Machine-learning estimates, not calculations

{"formula": "tetragonal NbP(001) on cubic CoSi(100)", "xc": "ML-estimated r²SCAN+rVV10", "work of separation per unit area [J/m²]": 4.22}
{"formula": "hexagonal Re(0001) on zinc-blende BeTe(100)", "xc": "ML-estimated r²SCAN+rVV10", "remark": "this method failed a lab check: work of separation", "work of separation per unit area [J/m²]": 1.89}
{"formula": "P42/n Nb3Si(100) on R-3m PdCoO2(01-15)", "xc": "ML-estimated r²SCAN+rVV10", "work of separation per unit area [J/m²]": 4.23}
{"formula": "tetragonal Hf2Ge(101) on orthorhombic HfSi(210)", "xc": "ML-estimated r²SCAN+rVV10", "work of separation per unit area [J/m²]": 3.05}
{"formula": "hexagonal Tm(0001) on orthorhombic YSi(111)", "xc": "ML-estimated r²SCAN+rVV10", "work of separation per unit area [J/m²]": 2.31}
{"formula": "tetragonal FePd(001) on cubic InAs(100)", "xc": "ML-estimated r²SCAN+rVV10", "remark": "this method failed a lab check: work of separation", "work of separation per unit area [J/m²]": 2.73}
{"formula": "R-3m TlErS2(0001) on P63/mmc GaS(0001)", "xc": "ML-estimated r²SCAN+rVV10", "work of separation per unit area [J/m²]": 0.16}
{"formula": "P-3m1 Ta2C(01-11) on I4/m CsAgO(110)", "xc": "ML-estimated r²SCAN+rVV10", "remark": "this method failed a lab check: work of separation", "work of separation per unit area [J/m²]": 1.1}